Surrogate-model predictions

| crystal | method | remark | result |
|---|---|---|---|
| trinickel diselenide (10-11)/dysprosium chloride (001) junction | surrogate r²SCAN+rVV10 | this method failed a lab check: work of separation | work per unit area to separate the interface into two free surfaces 0.38 J m⁻² |
| SrPd2(110)/Na3OCl(110) junction | surrogate r²SCAN+rVV10 | this method failed a lab check: work of separation | work per unit area to separate the interface into two free surfaces 0.88 J m⁻² |
| cobalt distannide (110)/yttrium dodecaboride (111) junction | surrogate r²SCAN+rVV10 | - | work per unit area to separate the interface into two free surfaces 2.9 J m⁻² |
| copper(110)/manganese telluride (10-12) junction | surrogate r²SCAN+rVV10 | this method failed a lab check: work of separation | work per unit area to separate the interface into two free surfaces 1.47 J m⁻² |
| potassium(100)/niobium ditelluride (20-1) junction | surrogate r²SCAN+rVV10 | - | work per unit area to separate the interface into two free surfaces 0.93 J m⁻² |
| aluminum diboride (0001)/CoPt(001) junction | surrogate r²SCAN+rVV10 | - | work per unit area to separate the interface into two free surfaces 5.19 J m⁻² |
| Ta(110) on N-ended TaN(0001) (tungsten carbide structure) | surrogate r²SCAN+rVV10 | this method has passed no lab check, and failed one on pairs that react | reversible work per unit area to separate the interface into two free surfaces 6.57 J m⁻² |
| titanium diboride (0001)/iridium monosilicide (011) junction | surrogate r²SCAN+rVV10 | - | work per unit area to separate the interface into two free surfaces 5.02 J m⁻² |
| lithium oxide (111)/tantalum pentoxide (100) junction | surrogate r²SCAN+rVV10 | - | work per unit area to separate the interface into two free surfaces 1.07 J m⁻² |
| Re(0001) on BaO-ended BaSnO3(001) (cubic perovskite structure) | surrogate r²SCAN+rVV10 | this method failed a lab check: a work of adhesion's change between two substrates | reversible work per unit area to separate the interface into two free surfaces 0.93 J m⁻² |
| tetragonal yttrium disilicide (001)/rhodium monotelluride (10-10) junction | surrogate r²SCAN+rVV10 | - | work per unit area to separate the interface into two free surfaces 1.75 J m⁻² |
| dimolybdenum carbide (111)/aluminum fluoride (10-14) junction | surrogate r²SCAN+rVV10 | this method failed a lab check: work of separation | work per unit area to separate the interface into two free surfaces 0.87 J m⁻² |
| FeNi(101)/chromium dioxide (110) junction | surrogate r²SCAN+rVV10 | - | work per unit area to separate the interface into two free surfaces 1.92 J m⁻² |
| Fd-3m YIr2(100) on Fm-3m Pt(111) | surrogate r²SCAN+rVV10 | - | work per unit area to separate the interface into two free surfaces 4.07 J m⁻² |
| nickel subsulfide (10-11)/magnesium(10-11) junction | surrogate r²SCAN+rVV10 | - | work per unit area to separate the interface into two free surfaces 1.61 J m⁻² |
| P42/mnm MoO2(101) on R-3c IrF3(0001) | surrogate r²SCAN+rVV10 | this method failed a lab check: work of separation | work per unit area to separate the interface into two free surfaces 1.83 J m⁻² |